Estimates from a network trained on simulations for real and hypothetical materials (not first-principles results)

ML-r²SCAN+U gives NaCa₃CoO₆ [P4/mcc] an effective mass of a hole (m*h) of 3.11 mₑ.
ML-r²SCAN+rVV10 predicts that Cs₃K₃Pa₂Sn₄Te₁₂ [C2] has an effective mass of a hole (m*h) of 1.28 mₑ.
ML-r²SCAN+rVV10 predicts that KAgThTe₃ [Cmcm] has an effective mass of a hole (m*h) of 0.75 mₑ.
ML-r2SCAN predicts that Ba₂PdH₆ [Cmce] has an effective mass of a hole (m*h) of 0.57 mₑ.
ML-r²SCAN+rVV10 gives Fr₂YCuBr₆ [Fm-3m] an effective mass of a hole (m*h) of 2.12 mₑ.
ML-r²SCAN+rVV10 gives Cu₂MgTe₂ [C2/c] an effective mass of a hole (m*h) of 0.45 mₑ.
ML-r²SCAN+rVV10 predicts that KNa₂LaBr₆ [R3] has an effective mass of a hole (m*h) of 10.5 mₑ.
ML-HSE06 with spin-orbit coupling where it matters, averaged at 300 K, over all directions gives NaMgBr₃ [Pnma] a HSE06 mean hole effective mass mh* of 2.12 mₑ.
ML-r2SCAN gives Pb₂Pa₂O₇ [Cm] an effective mass of a hole (m*h) of 1.43 mₑ.
ML-r²SCAN+rVV10 gives C13H14Br2Pb [C2/c] an effective mass of a hole (m*h) of 1.84 mₑ.
ML-r²SCAN+rVV10 gives C₃H₆N₄O [P2₁/c] an effective mass of a hole (m*h) of 7.1 mₑ.
ML-r2SCAN gives RbKTcO₄ [P2₁/m] an effective mass of a hole (m*h) of 16.3 mₑ.
ML-r2SCAN gives K₂UW₂O₁₀ [Pnma] an effective mass of a hole (m*h) of 4.5 mₑ.
ML-r2SCAN predicts that Sr₁₀ZnGe₂P₈ [Pnma] has an effective mass of a hole (m*h) of 1.56 mₑ.
ML-r2SCAN gives CaRh₂P₂ [P3₂21] an effective mass of a hole (m*h) of 0.89 mₑ.
ML-r²SCAN+rVV10 gives ordered Sr₀.₂Ca₀.₈Te [Ima2] an effective mass of a hole (m*h) of 0.59 mₑ.
ML-r2SCAN gives La₂₄ScIn₇O₄₈ [Cm] an effective mass of a hole (m*h) of 6.5 mₑ.
ML-r²SCAN, averaged at 300 K, over all directions predicts that SnSiO₃ [P6₃/mmc] has an average hole effective mass of 1.06 mₑ.
ML-r²SCAN+rVV10 gives Li₂SnI₆ [P-31m] an effective mass of a hole (m*h) of 1.24 mₑ.
ML-r2SCAN gives K₅VGaRhO₁₀ [P4₁] an effective mass of a hole (m*h) of 22.5 mₑ.
ML-r²SCAN+rVV10 gives LiScU₂O₄Cl₈ [C2] an effective mass of a hole (m*h) of 4.6 mₑ.
ML-r2SCAN predicts that PtZrO₄ [I4₁md] has an effective mass of a hole (m*h) of 2.27 mₑ.
ML-r2SCAN gives RbGeO₂(OH) [P-1] an effective mass of a hole (m*h) of 13.5 mₑ.
ML-r2SCAN predicts that Sr₂YTaO₆ [P2₁/c] has an effective mass of a hole (m*h) of 5.4 mₑ.